{"compound": "Cs4 I10 Mn3", "space_group": "I4/mmm", "method": "ML-r2SCAN+U+rVV10", "remark": "without LO-TO splitting", "maximum zone-center phonon frequency (no LO-TO splitting) [1/cm]": 170}
{"compound": "Ba3 Ca3 Mg1 P6 Zn2", "space_group": "P312", "method": "ML-r2SCAN", "remark": "without LO-TO splitting", "maximum zone-center phonon frequency (no LO-TO splitting) [1/cm]": 321}
{"compound": "Ba1 Mn1 S5 Sc2", "space_group": "Amm2", "method": "ML-r2SCAN+rVV10", "remark": "without LO-TO splitting", "maximum zone-center phonon frequency (no LO-TO splitting) [1/cm]": 381}
{"compound": "Cd3Ga2Se6", "space_group": "R3", "method": "ML-r2SCAN+rVV10", "remark": "without LO-TO splitting", "maximum zone-center phonon frequency (no LO-TO splitting) [1/cm]": 260}
{"compound": "Mg1 O10 V4", "space_group": "P-1", "method": "ML-r2SCAN+U", "remark": "without LO-TO splitting", "maximum zone-center phonon frequency (no LO-TO splitting) [1/cm]": 974}
{"compound": "Ca5 Hf1 O11 Ti2", "space_group": "Pca21", "method": "ML-r2SCAN", "remark": "without LO-TO splitting", "maximum zone-center phonon frequency (no LO-TO splitting) [1/cm]": 788}
{"compound": "Eu1 P1 Rb1 S4", "space_group": "P21/m", "method": "ML-r2SCAN+rVV10", "remark": "without LO-TO splitting", "maximum zone-center phonon frequency (no LO-TO splitting) [1/cm]": 572}
{"compound": "Cs3Ce3Zn3SiS10", "space_group": "C2/m", "method": "ML-r2SCAN+rVV10", "remark": "without LO-TO splitting", "maximum zone-center phonon frequency (no LO-TO splitting) [1/cm]": 458}
{"compound": "AcGaHfO5", "space_group": "C2/c", "method": "ML-r2SCANh", "remark": "without LO-TO splitting", "maximum zone-center phonon frequency (no LO-TO splitting) [1/cm]": 795}
{"compound": "Ce1 K2 Li2 O4", "space_group": "C2/m", "method": "ML-r2SCAN", "remark": "without LO-TO splitting", "maximum zone-center phonon frequency (no LO-TO splitting) [1/cm]": 619}
{"compound": "NaGaGe2O6", "space_group": "C2/c", "method": "ML-r2SCANh", "remark": "without LO-TO splitting", "maximum zone-center phonon frequency (no LO-TO splitting) [1/cm]": 924}
{"compound": "Ga2 Hf1 O6 Te1", "space_group": "C2/c", "method": "ML-r2SCAN", "remark": "without LO-TO splitting", "maximum zone-center phonon frequency (no LO-TO splitting) [1/cm]": 791}
{"compound": "Ga5 Re2", "space_group": "P4/mbm", "method": "ML-r2SCAN", "remark": "without LO-TO splitting", "maximum zone-center phonon frequency (no LO-TO splitting) [1/cm]": 287}
{"compound": "Cs3Mo2O7Br", "space_group": "P63/mmc", "method": "ML-r2SCAN", "remark": "without LO-TO splitting", "maximum zone-center phonon frequency (no LO-TO splitting) [1/cm]": 966}
{"compound": "ErNi2Ge2", "space_group": "I4/mmm", "method": "ML-r2SCAN", "remark": "without LO-TO splitting", "maximum zone-center phonon frequency (no LO-TO splitting) [1/cm]": 272}
{"compound": "Ba4 Mg1 O12 V3", "space_group": "Cmmm", "method": "ML-r2SCAN+U", "remark": "without LO-TO splitting", "maximum zone-center phonon frequency (no LO-TO splitting) [1/cm]": 828}
{"compound": "Al3 C4 Co1 Cs1 K1 N7", "space_group": "P-1", "method": "ML-r2SCAN", "remark": "without LO-TO splitting", "maximum zone-center phonon frequency (no LO-TO splitting) [1/cm]": 2205}
{"compound": "KGdY2Ga2Po6", "space_group": "C2/c", "method": "ML-r2SCAN", "remark": "without LO-TO splitting", "maximum zone-center phonon frequency (no LO-TO splitting) [1/cm]": 170}
{"compound": "Li5Mn3F12", "space_group": "P-62m", "method": "ML-r2SCAN", "remark": "without LO-TO splitting", "maximum zone-center phonon frequency (no LO-TO splitting) [1/cm]": 557}
{"compound": "Al2 W1", "space_group": "P63/mmc", "method": "ML-r2SCAN", "remark": "without LO-TO splitting", "maximum zone-center phonon frequency (no LO-TO splitting) [1/cm]": 453}
{"compound": "Br1 F5 Sr1", "space_group": "P-1", "method": "ML-PBE0", "remark": "without LO-TO splitting", "maximum zone-center phonon frequency (no LO-TO splitting) [1/cm]": 579}
{"compound": "Cu4 Fe1 S7 Sn2", "space_group": "Pm", "method": "ML-r2SCAN", "remark": "without LO-TO splitting", "maximum zone-center phonon frequency (no LO-TO splitting) [1/cm]": 360}
{"compound": "Ca1 K3 O9 Pu2", "space_group": "P-1", "method": "ML-r2SCAN+U", "remark": "without LO-TO splitting", "maximum zone-center phonon frequency (no LO-TO splitting) [1/cm]": 768}
{"compound": "Ag3 Cu3 Hf1 Se3 Sn1 Te3", "space_group": "Pc", "method": "ML-r2SCAN", "remark": "without LO-TO splitting", "maximum zone-center phonon frequency (no LO-TO splitting) [1/cm]": 220}